Task: estimate the ML-r2SCAN meta-GGA result for rhombohedral IrNi2Ba2 (space group R-3m).
Answer: Im ε_inter at ħω = 1.25 eV 17.9

Task: estimate the ML-r2SCAN meta-GGA result for Sc3Th4Hg4N12 (space group P-3m1).
Answer: cohesion energy 5.19 eV/atom

Task: estimate the ML-r2SCAN meta-GGA result for hexagonal Ba7H12Cl2 (space group P-6).
Answer: vibrational Helmholtz energy A_vib at 50 K 87.0 meV atom⁻¹

Q: What does ML-r2SCAN meta-GGA give for triclinic RhCo8Ti7Zr2 (space group P-1)?
A: The modulus of elasticity is 187 GPa.

Task: estimate the ML-r2SCAN+rVV10 with HSE06 band edges result for a scandium monosilicide (010) contact to hexagonal boron nitride (0001), lattice match 2 (remark: this method failed a lab check).
Answer: p-SBH 4.63 eV

Q: What does ML-r2SCAN meta-GGA give for Nb3Mn2W3 (space group Immm)?
A: The modulus of elasticity is 225 GPa.

Task: estimate the ML-r2SCAN meta-GGA result for orthorhombic CuBa2Se3 (space group Immm).
Answer: cohesion energy 4.21 eV/atom

Q: What does ML-r2SCAN+U shifted to the HSE06 gap give for tetragonal CoBaF4 (space group I4_1/a)?
A: The photon energy hν at the 10 per micron onset of direct absorption is 7.30 eV.